# Surrogate-model predictions for known or invented materials

Task: estimate the ML-r2SCAN+rVV10 result for Na2MgSnCl8 (space group P-1, No. 2).
Answer: ρ 2.7 g/cc

Task: estimate the ML-r2SCAN+rVV10 result for DyNi4Zn (space group P-6m2, No. 187) (remark: 4f moments left out).
Answer: magnetic moment 0.05 μB per atom

Task: estimate the ML-r2SCAN result for Na2CoSiS4 (space group I-42m, No. 121) (temperature: 300 K).
Answer: median heat-carrier MFP 7 nm

Q: What does ML-r2SCAN give for Nb3AsP6O24 (space group R3, No. 146)?
A: The arithmetic mean of the phonon frequencies is 491 1/cm.

Task: estimate the ML-r2SCAN result for Sc18Ti13In5 (space group P63/m).
Answer: hyperbolic window width 0.00 eV

Q: What does ML-r2SCAN give for Ba(ORb)Br (space group C2/m)?
A: The ionic dielectric constant is 7.

Q: What does ML-r2SCAN+rVV10, against HSE06's band edges give for an In interstitial defect in Zn2Sn2SbP3 (space group C2, No. 5)?
A: The trap depth of the deepest defect level, relative to the nearest band edge is 0.33 eV.

Task: estimate the ML-r2SCAN+rVV10 result for Ba2AgInO5 (space group Cmc21, No. 36).
Answer: mh* along c 5 m_0

Q: What does ML-r2SCAN give for Ca3Ag25Bi6Sb2 (space group Pnnm)?
A: The largest principal value of ωp is 4.0 eV.

Task: estimate the ML-r2SCAN result for Ga8FeC2N4 (space group R-3m, No. 166).
Answer: maximum phonon gap width Δω_max 76 1/cm

Task: estimate the ML-r2SCAN with spin–orbit coupling result for Sr3CaTa2O9 (space group P21/c, No. 14).
Answer: spin-splitting parameter α of the valence band 0.000 eV Å

Task: estimate the ML-r2SCAN result for Rh2CuIn4 (space group R-3m, No. 166).
Answer: atomization energy per atom 3.8 eV per atom